Surrogate-model predictions.

When sulvanite-type Cu3TaTe4(110) with an orthorhombic Zn2SnO4(001) [spinel (100)] overlayer is calculated with ML-r2SCAN+rVV10 with HSE06 band edges, the band offset VBM(Zn2SnO4) − VBM(Cu3TaTe4) is -2.0 eV.

When cubic ZrO2(110) with a trigonal CaCd2As2(10-11) overlayer is calculated with ML-r2SCAN+rVV10 with HSE06 band edges, the band offset VBM(CaCd2As2) − VBM(ZrO2) is 3.4 eV.

When rhombohedral Ba3W2O9(01-12) with a tetragonal XeIF7(001) overlayer is calculated with ML-r2SCAN+rVV10 with HSE06 band edges, the band offset VBM(XeIF7) − VBM(Ba3W2O9) is -2.9 eV.

We ran ML-r2SCAN+rVV10 with HSE06 band edges on cubic TiPtGe(110) with a tetragonal Ba2SnO4(001) overlayer and found that its band offset VBM(Ba2SnO4) − VBM(TiPtGe) is -3.3 eV.

We ran ML-r2SCAN+rVV10 with HSE06 band edges on P42/mnm MnF2(101) on R-3c Ba3W2O9(11-23) and found that its band offset VBM(MnF2) − VBM(Ba3W2O9) is 0.9 eV.

When palmierite-type Ba3V2O8(0001) with a trigonal SnS2(0001) overlayer is calculated with ML-r2SCAN+rVV10 with HSE06 band edges, the band offset VBM(SnS2) − VBM(Ba3V2O8) is -1.2 eV.

We ran ML-r2SCAN+rVV10 with HSE06 band edges on tetragonal MgF2(100) with a rhombohedral Sb2Te3(0001) overlayer, fit 2 and found that its band offset VBM(Sb2Te3) − VBM(MgF2) is 6.5 eV.

We ran ML-r2SCAN+rVV10 with HSE06 band edges on tetragonal Bi2O2Se(103) with a cubic TiCoSb(110) overlayer and found that its band offset VBM(TiCoSb) − VBM(Bi2O2Se) is 0.7 eV.

When Fm-3m Na2Se(110) on P-4m2 InGaSb2(112) [zincblende (110)] is calculated with ML-r2SCAN+rVV10 with HSE06 band edges, the band offset VBM(Na2Se) − VBM(InGaSb2) is -2.3 eV.

We ran ML-r2SCAN+rVV10 with HSE06 band edges on cubic MgSe2(110) with an orthorhombic P(010) overlayer, fit 4 and found that its band offset VBM(P) − VBM(MgSe2) is 1.2 eV.

We ran ML-r2SCAN+rVV10 with HSE06 band edges on cubic Sc2O3(110) with a trigonal SrMg2As2(0001) overlayer and found that its band offset VBM(SrMg2As2) − VBM(Sc2O3) is 3.4 eV.

When rhombohedral LiCoO2(0001) with a B3 AlSb(110) overlayer, fit 2 is calculated with ML-r2SCAN+rVV10 with HSE06 band edges, the band offset VBM(AlSb) − VBM(LiCoO2) is 0.9 eV.

We ran ML-r2SCAN+rVV10 with HSE06 band edges on I41/a BaMoO4(101) on P42/mnm GeO2(100) and found that its band offset VBM(BaMoO4) − VBM(GeO2) is 2.4 eV.

When I4/mcm KN3(001) on I-42d CuGaS2(110) is calculated with ML-r2SCAN+rVV10 with HSE06 band edges, the band offset VBM(KN3) − VBM(CuGaS2) is -1.8 eV.

We ran ML-r2SCAN+rVV10 with HSE06 band edges on orthorhombic Bi2O2S(110) with an orthorhombic Ag2SeO4(011) overlayer and found that its band offset VBM(Ag2SeO4) − VBM(Bi2O2S) is -0.8 eV.

We ran ML-r2SCAN+rVV10 with HSE06 band edges on HoIrO2(11-20) [P63/mmc] with a trigonal HfS2(0001) overlayer (remark: 4f levels left out) and found that its band offset VBM(HfS2) − VBM(HoIrO2) is -1.0 eV.

When rhombohedral RbTbSe2(10-14) with a trigonal ThCu2P2(0001) overlayer is calculated with ML-r2SCAN+rVV10 with HSE06 band edges (remark: 4f levels left out), the band offset VBM(ThCu2P2) − VBM(RbTbSe2) is 1.0 eV.

When anosovite-type Ta3N5(110) with an orthorhombic K2SO4(100) overlayer is calculated with ML-r2SCAN+rVV10 with HSE06 band edges, the band offset VBM(K2SO4) − VBM(Ta3N5) is -2.7 eV.

We ran ML-r2SCAN+rVV10 with HSE06 band edges on cuprite Cu2O(110) with an orthorhombic Mg2SiO4(100) overlayer and found that its band offset VBM(Mg2SiO4) − VBM(Cu2O) is -2.8 eV.

When monoclinic TiS3(001) with a cubic Xe(100) overlayer is calculated with ML-r2SCAN+rVV10 with HSE06 band edges, the band offset VBM(Xe) − VBM(TiS3) is -2.2 eV.

When P21/m ZrSe3(001) on R-3m SrCN2(01-12) is calculated with ML-r2SCAN+rVV10 with HSE06 band edges, the band offset VBM(ZrSe3) − VBM(SrCN2) is -0.2 eV.

When cubic PbSe(100) with a tetragonal Ba2CaWO6(110) overlayer is calculated with ML-r2SCAN+rVV10 with HSE06 band edges, the band offset VBM(Ba2CaWO6) − VBM(PbSe) is -3.0 eV.

When I41/a CaZnF4(001) on P63mc BeO(11-20) is calculated with ML-r2SCAN+rVV10 with HSE06 band edges, the band offset VBM(CaZnF4) − VBM(BeO) is -2.0 eV.

We ran ML-r2SCAN+rVV10 with HSE06 band edges on cubic ZnTe(110) with a tetragonal PbTiO3(210) overlayer and found that its band offset VBM(PbTiO3) − VBM(ZnTe) is -1.5 eV.

We ran ML-r2SCAN+rVV10 with HSE06 band edges on orthorhombic RuGa2(001) with a monoclinic Ag2SiS3(10-1) overlayer and found that its band offset VBM(Ag2SiS3) − VBM(RuGa2) is -1.5 eV.

When hexagonal CaIn2P2(0001) with a monoclinic XeF3(10-1) overlayer is calculated with ML-r2SCAN+rVV10 with HSE06 band edges, the band offset VBM(XeF3) − VBM(CaIn2P2) is -2.4 eV.

We ran ML-r2SCAN+rVV10 with HSE06 band edges on cubic InP(110) with a tetragonal K2PdCl4(201) overlayer and found that its band offset VBM(K2PdCl4) − VBM(InP) is -2.1 eV.

When cubic ZnS(100) with a tetragonal SrS2(112) overlayer is calculated with ML-r2SCAN+rVV10 with HSE06 band edges, the band offset VBM(SrS2) − VBM(ZnS) is 1.1 eV.

We ran ML-r2SCAN+rVV10 with HSE06 band edges on B3 AlSb(110) with a monoclinic HgCdO2(11-1) overlayer and found that its band offset VBM(HgCdO2) − VBM(AlSb) is -1.6 eV.

When cubic Si(110) with a trigonal La2O3(0001) overlayer, fit 2 is calculated with ML-r2SCAN+rVV10 with HSE06 band edges, the band offset VBM(La2O3) − VBM(Si) is -3.0 eV.

We ran ML-r2SCAN+rVV10 with HSE06 band edges on Pnma CaSnO3(001) on Pm-3m BaSnO3(100) and found that its band offset VBM(CaSnO3) − VBM(BaSnO3) is -0.2 eV.

When R-3c IrF3(10-14) on Cmce Bi2TeO6(010), fit 2 is calculated with ML-r2SCAN+rVV10 with HSE06 band edges, the band offset VBM(IrF3) − VBM(Bi2TeO6) is 1.3 eV.